Machine-learning estimates, not calculations

{"compound": "GaAs(110) [F-43m] on a Lu2Ti2O7(110) [Fd-3m] substrate", "method": "surrogate r2SCAN+rVV10", "ideal work of separation [J/m²]": 0.5}
{"compound": "IrO2(100) [P42/mnm] on a CrB(010) [Cmcm] substrate", "method": "surrogate r2SCAN+rVV10", "ideal work of separation [J/m²]": 4.3}
{"compound": "Pd2Ge(10-10) [P-62m] on a Li(100) [Im-3m] substrate", "method": "surrogate r2SCAN+rVV10", "ideal work of separation [J/m²]": 2.3}
{"compound": "Pbcn Mo2C(101) on P63/mmc Tm(0001)", "method": "surrogate r2SCAN+rVV10", "ideal work of separation [J/m²]": 4.1}
{"compound": "PdTe2(0001) [P-3m1] on a SrPd2(111) [Fd-3m] substrate", "method": "surrogate r2SCAN+rVV10", "ideal work of separation [J/m²]": 1.7}
{"compound": "PtSi(011) [Pnma] on a NiAl(111) [Pm-3m] substrate", "method": "surrogate r2SCAN+rVV10", "ideal work of separation [J/m²]": 3.2}
{"compound": "P21/c Ca3WO6(10-1) on F-43m SiGe(110)", "method": "surrogate r2SCAN+rVV10", "ideal work of separation [J/m²]": 1.8}
{"compound": "Nb5Se4(100) [I4/m] on an YAg(110) [Pm-3m] substrate", "method": "surrogate r2SCAN+rVV10", "ideal work of separation [J/m²]": 1.2}
{"compound": "Pm-3n Nb3Pt(110) on Fm-3m HfO2(110)", "method": "surrogate r2SCAN+rVV10", "remark": "this method failed a lab check: work of separation", "ideal work of separation [J/m²]": 2.7}
{"compound": "P63/mmc Lu(10-10) on Fm-3m NaF(100)", "method": "surrogate r2SCAN+rVV10", "remark": "this method failed a lab check: work of separation", "ideal work of separation [J/m²]": 0.8}
{"compound": "HgPo(100) [Fm-3m] on an IrGe(011) [Pnma] substrate", "method": "surrogate r2SCAN+rVV10", "ideal work of separation [J/m²]": 1.4}
{"compound": "CuAu(110) [P4/mmm] on a Nb3Se4(10-10) [P63/m] substrate", "method": "surrogate r2SCAN+rVV10", "ideal work of separation [J/m²]": 1.5}
{"compound": "Fm-3m YP(100) on C2/m TaAs2(10-1)", "method": "surrogate r2SCAN+rVV10", "ideal work of separation [J/m²]": 0.8}
{"compound": "TlI(010) [Cmcm] on a Na2Se(110) [Fm-3m] substrate", "method": "surrogate r2SCAN+rVV10", "ideal work of separation [J/m²]": 0.4}
{"compound": "ThN(111) [Fm-3m] on a Mo(100) [Im-3m] substrate", "method": "surrogate r2SCAN+rVV10", "ideal work of separation [J/m²]": 3.9}
{"compound": "AgScSe2(10-14) [P-3m1] on a BaO2(001) [I4/mmm] substrate", "method": "surrogate r2SCAN+rVV10", "ideal work of separation [J/m²]": 0.6}
{"compound": "Tl(10-10) [P63/mmc] on an AgI(110) [F-43m] substrate", "method": "surrogate r2SCAN+rVV10", "remark": "this method failed a lab check: work of separation", "ideal work of separation [J/m²]": 0.5}
{"compound": "NbAs2(20-1) [C2/m] on an Au(100) [Fm-3m] substrate", "method": "surrogate r2SCAN+rVV10", "ideal work of separation [J/m²]": 2.1}
{"compound": "YPd3(110) [Pm-3m] on an YbHg(100) [Pm-3m] substrate", "method": "surrogate r2SCAN+rVV10", "ideal work of separation [J/m²]": 3.2}
{"compound": "Pd4Se(100) [P-421c] on a Pt2Si(112) [I4/mmm] substrate", "method": "surrogate r2SCAN+rVV10", "ideal work of separation [J/m²]": 3.4}
{"compound": "TiSb2(101) [I4/mcm] on a GaN(110) [F-43m] substrate", "method": "surrogate r2SCAN+rVV10", "remark": "this method failed a lab check: work of separation", "ideal work of separation [J/m²]": 2.3}
{"compound": "SrMg2As2(0001) [P-3m1] on a SnTe(100) [Fm-3m] substrate", "method": "surrogate r2SCAN+rVV10", "ideal work of separation [J/m²]": 0.6}
{"compound": "KHoS2(10-11) [R-3m] on a MgSe(100) [Fm-3m] substrate", "method": "surrogate r2SCAN+rVV10", "ideal work of separation [J/m²]": 0.4}
{"compound": "ZrIr3(111) [Pm-3m] on a HfB2(0001) [P6/mmm] substrate", "method": "surrogate r2SCAN+rVV10", "ideal work of separation [J/m²]": 5.9}